However they are worded, all statements below give machine-learned estimates of the named method's results, not calculations or measurements. Some random noise has been added.

With exchange and correlation described by surrogate HSE06, the binding energy (cost of moving the two defects far apart, all species neutral) for a single Cd atom replacing Ge and a single N atom replacing Si side by side in SiGe (F-43m) is 2.3 eV.
Checked the surrogate r2SCAN interface segregation energy for the Sr5Ge3/Si(110) interface with the Hf_i defect (remark: an idealized interface) and got -1.5 eV.
For the trap binding energy (last interstitial only, all species neutral, positive if trapped) of Ge (Fd-3m) containing the Ag interstitial attached to a cluster of one As substituted next to a vacancy, surrogate HSE06 yields about 3.7 eV.
The value we adopt for the surrogate r2SCAN work of adhesion (energy per area to part the interface into relaxed surfaces, leaving the impurity where the energy is lower) of Rh(111) bonded to wurtzite-type ZnO(10-10) with N at 0.19 monolayer coverage in between (remark: not checked against measurements) is about 1.1 J/m2.
The surrogate HSE06 number for the neutral binding energy (referenced to the two isolated neutral defects, positive if pairing is favoured) of the nearest-neighbour pair of Sr occupying one Si site and the Ru interstitial in SiGe, ordered as zinc blende (the real alloy is random) is about 2.6 eV.
Applied to a vacancy decorated with three As and one Se on adjacent substitutional sites in silicon (remark: all defects neutral), surrogate HSE06 gives the total cluster binding energy as 8.1 eV.
The surrogate r2SCAN data give the relaxed film-substrate work of separation for the interface between Ir(001) and RuB2(110) (ruthenium diboride structure) containing O at 0.33 monolayer coverage (remark: not checked against measurements) as 1.72 J/m2.
Result for the TiAl(101)-on-ZrO2(210) (polar orthorhombic hafnia structure) interface carrying S at a dose of 9.5e14 cm^-2 (remark: not checked against measurements), surrogate r2SCAN level, relaxed work of separation: about 0.28 J/m2.
The value we adopt for the surrogate HSE06 pair stabilization energy (energy saved by combining two neutral defects into a neutral complex) of silicon containing Nb at an interstitial site and substitutional vanadium on the Si site as nearest neighbours is 1.79 eV.
For bixbyite Y2O3 containing Pd on the Y sublattice and Mg at a site normally held by Y as nearest neighbours, the neutral-state binding energy expected from surrogate HSE06 is about 0.26 eV.
Density functional theory with surrogate HSE06 puts the association energy (energy released on pairing, with all species neutral) for one Ag atom in place of a host Si atom immediately neighbouring the W-on-Si substitution in SiGe, ordered as zinc blende (the real alloy is random) at 0.5 eV.
For a layer of Cr(110) on a substrate of Ta-ended tungsten carbide-type TaN(0001) with 8.7e14 H atoms per square centimetre sandwiched between them (remark: this method has passed no lab check, and failed one on pairs that react), the work of separation after relaxation at the surrogate r2SCAN+rVV10 level of theory is about 3.5 J/m².
Within the surrogate r2SCAN approximation, the segregation energy (energy change on moving the dopant from inside the semiconductor to its most stable interface site) for Sb on a host lattice site at the interface of amorphous HfSiO4 on Si(001) (remark: an idealized interface; a learned potential made the glass) takes the value -0.24 eV.
System: a pair of adjacent defects in zinc-blende ZnTe comprising a single H interstitial and an interstitial vanadium atom; functional: surrogate HSE06; binding energy (energy released when two neutral defects form a neutral pair): 1.90 eV.
Q: What is the surrogate r2SCAN+rVV10 work of separation for TiO2-ended cubic perovskite-type BaTiO3(001) covered first with a sheet density of 7.4e14 S atoms per cm² and then with Cd(0001) (remark: this method failed a lab check: a work of adhesion's change between two substrates)? A: 0.9 J/m2.
Surrogate r2SCAN predicts the dopant segregation energy for the Li interstitial in the interfacial region of Ti2Cu3 (relaxed from COD 1525232)/Si(110) (remark: an idealized interface) to be about -0.35 eV.
Our surrogate HSE06 estimate of the vacancy-dopant cluster binding energy (amount by which the neutral cluster lies below all its isolated neutral parts) for the GaS3V complex in germanium is about 6.9 eV.
